Approximate values: calculated results with some random noise added.

The approximate r2SCAN number for the partition energy (inside Si less inside Si0.75Ge0.25) of interstitial Cu at the Si/Si0.75Ge0.25(001) interface (impurity sheet density 1.66×10¹⁴ cm⁻²) (remark: the alloy is an ordered stand-in) is about -0.16 eV.
Question: For Tl in place of Ge or Si at the interface of Si0.5Ge0.5 on Si(110) (1.19×10¹⁴ per cm²) (remark: the alloy is an ordered stand-in), what is the partition energy (inside Si0.5Ge0.5 less inside Si) in approximate r2SCAN? Answer: about -0.20 eV.
In this work, the partition energy (inside Al0.25Ga0.75N less inside GaN) for phosphorus substituted for nitrogen at the interface of Al0.25Ga0.75N grown on GaN(0001) (impurity sheet density 2.85×10¹⁴ cm⁻²) at the approximate r2SCAN level is 0.4 eV.
Approximate r2SCAN partition energy (inside Si0.5Ge0.5 less inside Si) for Br as an interstitial at the interface of Si0.5Ge0.5 on Si(111) (1.95×10¹⁴ per cm²) (remark: another sort of site lies lower; the alloy is an ordered stand-in): about -0.4 eV.
Approximate HSE06 puts the partition energy (inside Al0.5Ga0.5As less inside GaAs) for selenium substituted for arsenic at the interface of Al0.5Ga0.5As grown on GaAs(001) (impurity sheet density 1.56×10¹⁴ cm⁻²) at -0.01 eV.
We consider C in place of As at the interface of Al0.5Ga0.5As on GaAs(001) (1.56×10¹⁴ per cm²), for which the approximate HSE06 partition energy (inside Al0.5Ga0.5As less inside GaAs) is about -0.2 eV.
The partition energy (inside Si0.5Ge0.5 less inside Si) that approximate HSE06 assigns to F in an interfacial interstitial site of the Si0.5Ge0.5/Si(111) heterostructure (impurity sheet density 1.95×10¹⁴ cm⁻²) (remark: the alloy is an ordered stand-in) is 0.0 eV.
With exchange and correlation described by approximate r2SCAN, the partition energy (inside GaAs less inside Ge) for Li in an interfacial interstitial site of the GaAs/Ge(110) heterostructure (impurity sheet density 1.46×10¹⁴ cm⁻²) is 0.0 eV.
The approximate HSE06 data give the partition energy (inside In0.5Al0.5P less inside In0.5Ga0.5P) for Mg substituting for Al, Ga or In at the In0.5Al0.5P/In0.5Ga0.5P(001) interface (impurity sheet density 1.55×10¹⁴ cm⁻²) as 0.1 eV.
Turning to Fe in place of Al or Ga at the interface of Al0.25Ga0.75N on GaN(0001) (2.85×10¹⁴ per cm²), the approximate r2SCAN partition energy (inside Al0.25Ga0.75N less inside GaN) amounts to about -0.03 eV.
Evaluating the partition energy (inside In0.5Al0.5As less inside InP) for Cu_i at the In0.5Al0.5As/InP(001) heterointerface (impurity sheet density 1.43×10¹⁴ cm⁻²) with approximate r2SCAN gives 0.03 eV.
